Surrogate-model predictions

According to surrogate HSE06, a single Ti atom replacing Sn and a single Li atom replacing Sn side by side in rutile SnO2 has a fixed-charge binding energy for Li_Sn(+1) + Ti_Sn(+1) → Li_Sn–Ti_Sn(+2) of 0.76 eV.
According to estimated HSE06, a nearest-neighbor pair of sodium in place of one copper atom and boron in place of one copper atom in cuprite Cu2O has an energy released by the reaction B_Cu(+1) + Na_Cu(0) → B_Cu–Na_Cu(+1) of 0.37 eV.
At the ML-predicted HSE06 level, one Li atom in an interstitial position directly beside the F_Te substitutional defect in zinc-blende ZnTe shows a E_B (neutral) of 1.69 eV.
At the ML-predicted HSE06 level, magnesium substituting for hafnium beside bromine on the oxygen site in monoclinic HfO2 shows a pair binding energy for a Fermi level at the host's own trapped hole's level of 1.29 eV.
According to ML-estimated HSE06, the F interstitial paired with the Si_W substitutional defect at nearest-neighbour distance in bulk 2H-WSe2 has a binding energy when E_F lies at the conduction band's bottom of -0.64 eV.
At the estimated HSE06 level, one S atom in place of a host Te atom directly beside the As_Te substitutional defect in zinc-blende CdTe (space group F-43m) shows an energy released by the reaction As_Te(+1) + S_Te(0) → As_Te–S_Te(+1) of 0.22 eV.
According to surrogate HSE06, Al occupying one Ga site immediately neighbouring substitutional N on the As site in zinc-blende GaAs (space group F-43m) has a binding energy (positive if they attract) (Al_Ga(0) + N_As(0) → Al_Ga–N_As(0)) of 0.27 eV.
At the estimated HSE06 level, an interstitial Be atom and substitutional O on the N site side by side in wurtzite GaN shows a stabilization energy of the pair in O_N(+1) + Be_i(+2) → O_N–Be_i(+3) of -1.23 eV.
According to ML-predicted HSE06, Ta on the In sublattice next to the F_i defect in crystalline InGaZnO4, with Ga and Zn ordered in rows has a E_B (neutral) of 2.92 eV.
According to ML-HSE06, the first-neighbour pair formed by C occupying one Hf site and Sr occupying one Hf site in HfZrO4 (space group Pc) (an ordered alloy) has a binding energy of the neutral pair of 1.98 eV.
According to ML-HSE06, C on La's site next to Hf on La's site in hexagonal La2O3 (space group P-3m1) has a binding energy associated with C_La(-3) + Hf_La(+1) → C_La–Hf_La(-2) of 0.98 eV.
At the surrogate HSE06 level, the Br_N substitutional defect directly beside Si substituting for Al in wurtzite AlN shows a neutral-state association energy of 1.23 eV.
At the ML-estimated HSE06 level, Si at a site normally held by Al with the Cu_i defect as its nearest neighbour in α-Al2O3 shows a fixed-charge binding energy (q = +3) of -0.68 eV.
At the estimated HSE06 level, substitutional Nb on the In sublattice paired with Zn in place of one Ga atom in In0.5Ga0.5As, with In and Ga in alternate (001) planes (the real alloy is mostly random) shows a binding energy of the complex formed via Nb_In(0) + Zn_Ga(-1) → Nb_In–Zn_Ga(-1) of 0.07 eV.
At the ML-HSE06 level, the Cl_S-Sc_Zn complex in zinc-blende ZnS shows a complex binding energy, Cl_S(+1) + Sc_Zn(0) → Cl_S–Sc_Zn(+1) of 0.33 eV.
According to estimated HSE06, Nb at a site normally held by Si directly beside a single C interstitial in hafnon, HfSiO4 has a binding energy associated with Nb_Si(+1) + C_i(+1) → Nb_Si–C_i(+2) of 0.22 eV.
At the ML-estimated HSE06 level, the first-neighbour pair formed by the P-on-Si substitution and substitutional Li on the Si site in zircon-type ZrSiO4 shows a binding energy (positive if they attract) (Li_Si(-3) + P_Si(+1) → Li_Si–P_Si(-2)) of 1.06 eV.
At the ML-estimated HSE06 level, a nearest-neighbor pair of an extra, interstitial Li atom and N at an O site in bixbyite Sc2O3 shows a binding energy of the +2 complex of -0.12 eV.
At the surrogate HSE06 level, B substituting for C paired with a H_Si substitution in 3C-SiC shows a binding energy (positive if they attract) (B_C(+1) + H_Si(0) → B_C–H_Si(+1)) of 2.43 eV.
At the ML-HSE06 level, a complex of a Ca_B substitution and a Cl_N substitution in h-BN shows a binding energy (Fermi level at the valence band's top) of 0.87 eV.
According to ML-estimated HSE06, Mo substituting for Zn beside substitutional Al on the Zn sublattice in wurtzite ZnO (space group P63mc) has a binding energy of the neutral pair of -0.28 eV.
According to estimated HSE06, the C_F-W_Ca pair in fluorite CaF2 has a binding energy (Fermi level at mid-gap) of 3.24 eV.
According to surrogate HSE06, one Li atom in an interstitial position immediately neighbouring Fe occupying one In site in bixbyite In2O3 has a binding energy (positive if they attract) (Fe_In(-1) + Li_i(+1) → Fe_In–Li_i(0)) of 0.67 eV.
At the ML-HSE06 level, the Si_Ga-Sr_Ga complex in monoclinic Ga2O3 shows a binding energy for E_F pinned at the conduction band's bottom of 0.56 eV.
At the estimated HSE06 level, Mg at a B site beside C substituting for As in zinc-blende BAs shows a binding energy in the neutral charge state of 0.66 eV.
According to ML-HSE06, the 1NN complex of one La atom in place of a host Zr atom with C at an interstitial site in monoclinic ZrO2 has a defect-pair binding energy for La_Zr(-1) + C_i(-2) → La_Zr–C_i(-3) of -0.05 eV.
According to ML-HSE06, the Si-on-S substitution and Br occupying one S site on neighbouring sites in 2H-WS2 (space group P63/mmc) has an association energy for Br_S(+1) + Si_S(0) → Br_S–Si_S(+1) of 0.1 eV.
According to surrogate HSE06, the nearest-neighbour configuration of the Sn-on-Si substitution and C substituting for Si in sinoite (Si2N2O) has a pair binding energy at total charge -2 of 1.18 eV.
At the ML-estimated HSE06 level, the Mn interstitial and the Mo_Y substitutional defect on neighbouring sites in bixbyite Y2O3 shows a pair binding energy for a Fermi level at the conduction band's bottom of 0.94 eV.
At the ML-estimated HSE06 level, the Cl_P-Na_i complex in cubic GaP shows a binding energy of the pair in charge state +1 of 0.25 eV.
At the ML-HSE06 level, a nearest-neighbor pair of Sn replacing a Si atom and Cd in place of one Si atom in alpha-quartz SiO2 shows a binding energy with pair and constituents neutral of 0.52 eV.
At the ML-predicted HSE06 level, Sb occupying one Si site immediately neighbouring Cu at an interstitial site in diamond cubic Si shows a binding energy of the complex formed via Sb_Si(+1) + Cu_i(0) → Sb_Si–Cu_i(+1) of 0 eV.